| crystal | space group | case | theory | ionization energy [eV] |
|---|---|---|---|---|
| (112)-oriented CaCs3H5 surface | #140 | from the bulk band edges | ML-hybrid DFT (HSE06) | 3.44 |
| (111)-oriented rubidium hexafluorogermanate surface | #225 | from the bulk band edges | ML-hybrid DFT (HSE06) | 9.64 |
| LiNbO3 | R-3 | (01-12) surface, from the bulk band edges | ML-DFT (r2SCAN) | 7.37 |
| (001)-oriented magnesium orthotitanate surface | #139 | from the bulk band edges | ML-DFT (r2SCAN) | 5.81 |
| (001)-oriented Cs4SeF2 surface | #63 | from the bulk band edges | ML-r²SCAN+rVV10 | 2.59 |
| (001)-oriented C4SnSc2Te surface | #121 | from the bulk band edges | ML-r²SCAN+rVV10 | 5.02 |
| (001)-oriented Al2Te2Se surface | #9 | from the bulk band edges | ML-r²SCAN+rVV10 | 5.94 |
| Bi2SiO5 | Cmc21 | (010) surface, from the bulk band edges | ML-DFT (r2SCAN) | 6.34 |